Machine-learning estimates, not calculations

crystal, method, remark, result
Fm-3m SnF3(110) on Pna21 ZnCl2(010), ML-r²SCAN+rVV10, -, interface separation energy 0.33 J/m^2
Fd-3m TiW(111) [bcc (111)] on Cmcm ZrTe5(010), ML-r²SCAN+rVV10, -, interface separation energy 2.37 J/m^2
C2/m Ni3Sn4(100) on Pnma IrSi(101), ML-r²SCAN+rVV10, -, interface separation energy 2.88 J/m^2
C2/m NbAs2(20-1) on Im-3m Fe(110), ML-r²SCAN+rVV10, -, interface separation energy 3.39 J/m^2
R-3m Y2C(10-14) on Pm-3m TiRu(110), ML-r²SCAN+rVV10, -, interface separation energy 2.69 J/m^2
P-6m2 NbN(10-10) on Cmcm CaPtO3(110), ML-r²SCAN+rVV10, this method failed a lab check: work of separation, interface separation energy 2.53 J/m^2
Pnma PdGe(011) on P42/mnm TiO2(100), ML-r²SCAN+rVV10, this method failed a lab check: work of separation, interface separation energy 0.63 J/m^2
I4/mmm In(101) on Pnma TiSi(110), ML-r²SCAN+rVV10, -, interface separation energy 1.61 J/m^2
CoSi(001) with an Al(001) overlayer, ML-r²SCAN+rVV10, "this method has passed no lab check, and failed one on pairs that react", work of interfacial separation per unit area 2.84 J/m^2
Pm-3m TbHg(110) on P-4m2 AlInAs2(112) [zincblende (110)], ML-r²SCAN+rVV10, this method failed a lab check: work of separation, interface separation energy 1.6 J/m^2
P-6m2 NbN(10-11) on Fm-3m GeTe(100), ML-r²SCAN+rVV10, this method failed a lab check: work of separation, interface separation energy 2.46 J/m^2
Cmce CoGe2(201) on Fm-3m Rb2Se(110), ML-r²SCAN+rVV10, this method failed a lab check: work of separation, interface separation energy 0.61 J/m^2